Estimated by a model fitted to DFT

According to surrogate r2SCAN+rVV10, F-43m ZnTe(110) on Pnma LaYO3(100) has a W_sep of 1.16 J/m2.
At the surrogate r2SCAN+rVV10 level, I4/mmm ZrH2(101) on R-3m Sb(0001) shows a W_sep of 0.86 J/m2.
At the surrogate r2SCAN+rVV10 level, Fm-3m Au(110) on R-3 Mo3Te4(10-11) shows a W_sep of 1.21 J/m2.
According to surrogate r2SCAN+rVV10, R-3m Y2C(10-14) on Fm-3m ThSe(100) has a W_sep of 1.08 J/m2.
At the surrogate r2SCAN+rVV10 level, P6_3/mmc Pt2Si3(0001) deposited on C2/m Ni3Sn4(001) shows a W_sep of 2.02 J/m2.
At the surrogate r2SCAN+rVV10 level, Pm-3m Ti3AlC(111) on Pm-3m Ti3InN(110) shows a W_sep of 4.41 J/m2.
At the surrogate r2SCAN+rVV10 level, Pm-3m Ti3AlC(111) deposited on P-3m1 HfTe2(0001) shows a W_sep of 1.4 J/m2.
At the surrogate r2SCAN+rVV10 level, I4/mmm In(001) deposited on I4/mmm Sr2ZnN2(110) (remark: this method failed a lab check: work of separation) shows a W_sep of 1.1 J/m2.